Estimates, from a fitted model

For each compound: ML-estimated Debye characteristic temperature [K]; ML-estimated enthalpy of formation ΔH_f [eV/atom]; ML-estimated bulk modulus [GPa]; ML-estimated linear thermal expansion coefficient [ppm/K]
SiPb₂.₇₅Sn₀.₂₅F₁₀ 225 -2.8 43.2 20.8
HoMg₅Co 332 -0.10 52 17.4
MnCo5Sn7 (I4/mmm) 297 -0.10 116 13.8
Zn₀.₀₅₄₉Cu₁.₇₇₅₁Mn₀.₄Fe₀.₇₇BO₅ 460 -1.7 138 7.5
VCoNi2 495 -0.17 210 11.2
KPd₂ 227 -0.13 79 19.1
Ti₆Cu 398 -0.04 110 10.1
Sr₂PtO₄ 376 -2.2 130 11.9